Machine-learning estimates, not calculations

Calculations on the Li–O complex (Li_Ga–O_i) in monoclinic Ga2O3 with ML-estimated HSE06 (remark: shallow levels aren't counted) yield a (-2/-4) charge transition level above the VBM of 4.1 eV.

With ML-estimated HSE06, we obtain for the Ba–C complex (Ba_C–C_i) in diamond (C) a pairing energy for E_F at the CBM (positive means attraction) of 1.58 eV.

Calculations on the P–O complex (P_O–O_i) in monoclinic HfO2 (space group P2_1/c, monoclinic) with ML-predicted HSE06 yield a pairing energy for (P_O-O_i)^{-1} formed from P_O^{-1} + O_i^{0} (positive means attraction) of 2.18 eV.

Calculations on the S–Fe complex (S_O–Fe_i) in monoclinic ZrO2 (space group P2_1/c, monoclinic) with estimated HSE06 (remark: shallow levels aren't counted) yield a (+4/+2) charge transition level above the VBM of 1.59 eV.

Calculations on the Be–F complex (Be_Si–F_i) in alpha-quartz SiO2 (space group P3_221, trigonal) with ML-estimated HSE06 yield a pairing energy for (Be_Si-F_i)^{0} formed from Be_Si^{0} + F_i^{0} (positive means attraction) of 1.95 eV.

Calculations on the Nb–Re complex (Nb_La–Re_Al) in rhombohedral LaAlO3 (space group R-3c, rhombohedral) with ML-estimated HSE06 yield a pairing energy for E_F at midgap (positive means attraction) of -0.19 eV.

Calculations on Nb on Zn's site next to W on Zn's site in InGaZnO4 (space group P2/m) (an ordered alloy) with surrogate HSE06 yield a pairing energy for (Nb_Zn-W_Zn)^{+1} formed from Nb_Zn^{+1} + W_Zn^{+1} + e⁻ (positive means attraction) of 0.13 eV.

Calculations on the Fe–Na complex (Fe_Zn–Na_Zn) in ZnO with surrogate HSE06 yield a pairing energy for (Fe_Zn-Na_Zn)^{-1} formed from Fe_Zn^{0} + Na_Zn^{-1} (positive means attraction) of 0.08 eV.